The (213̄1) surface of rhombohedral Cs₂RbYBi₂Se₆ [R3̄] (from the bulk band edges) was studied in ML-hybrid DFT (HSE06), where its ionization potential equals 4.76 eV.
Within ML-DFT (r2SCAN), monoclinic AsSe₂ [C2/m] is found to have a high-frequency dielectric constant ε∞ (r2SCAN) of 15.4.
tetragonal K₄BeP₁₄ [I4₁/a] was studied in ML-DFT (r2SCAN) (remark: without LO-TO splitting), where its top zone-centre optical mode equals 553 cm^-1.